Estimated by a model fitted to DFT

ML-predicted r2SCAN+rVV10 gives anti-ThCr2Si2-type Gd2BiO2(103) on CsCl-type HoHg(111) a work of separation W_sep of 1.91 J m-2.
ML-predicted r2SCAN+rVV10 gives cubic Nb3Pt(110) on hexagonal TiB2(10-11) a work of separation W_sep of 4.62 J m-2.
ML-predicted r2SCAN+rVV10 gives rhombohedral KHoS2(10-14) on orthorhombic Sr2Nb2O7(010) a work of separation W_sep of 0.81 J m-2.
ML-predicted r2SCAN+rVV10 gives orthorhombic BaSiO3(001) on rhombohedral MgCN2(11-20) a work of separation W_sep of 0.9 J m-2.
ML-predicted r2SCAN+rVV10 gives Td-TaIrTe4(001) on hexagonal Hf(0001) a work of separation W_sep of 1.7 J m-2.
ML-predicted r2SCAN+rVV10 gives tetragonal Cu2CdSiTe4(110) on tetragonal AlInAs2(100) [zincblende (110)] a work of separation W_sep of 0.8 J m-2.
ML-predicted r2SCAN+rVV10 predicts that the Ni(001)/B-terminated aluminium diboride-structured ScB2(0001) interface (remark: this method has passed no lab check, and failed one on pairs that react) has a work of separation W_sep of 5.62 J m-2.
ML-predicted r2SCAN+rVV10 gives trigonal Ti3O(0001) on hexagonal Ni3N(0001) a work of separation W_sep of 6.24 J m-2.
ML-predicted r2SCAN+rVV10 predicts that P-4m2 HgCdTe2(100) [zincblende (110)] on Pm-3m KMgF3(110) has a work of separation W_sep of 0.27 J m-2.
ML-predicted r2SCAN+rVV10 gives P63/mmc Ti3AlC2(0001) on P42/mnm MgF2(101) (remark: this method failed a lab check: work of separation) a work of separation W_sep of 1.38 J m-2.
ML-predicted r2SCAN+rVV10 predicts that trigonal Ni2In3(0001) on rhombohedral Sb2Te3(0001) (remark: this method failed a lab check: work of separation) has a work of separation W_sep of 0.76 J m-2.
ML-predicted r2SCAN+rVV10 gives TaN(11-20) (P-62m) on tetragonal LaOBr(001) (remark: this method failed a lab check: work of separation) a work of separation W_sep of 0.28 J m-2.
ML-predicted r2SCAN+rVV10 predicts that C15 YRh2(100) on hexagonal Mg(10-10) has a work of separation W_sep of 2.76 J m-2.
ML-predicted r2SCAN+rVV10 gives Pnma GdGaO3(001) on R-3m Sr3V2O8(01-12) a work of separation W_sep of 1.76 J m-2.
ML-predicted r2SCAN+rVV10 gives the Zr(0001)/anti-CdI2-structured Ta2C(01−12) interface (remark: this method has passed no lab check, and failed one on pairs that react) a work of separation W_sep of 3.98 J m-2.
ML-predicted r2SCAN+rVV10 gives the Au(001)/orthorhombic perovskite-structured NaTaO3(001) interface (remark: this method failed a lab check: a work of adhesion's change between two substrates) a work of separation W_sep of 0.67 J m-2.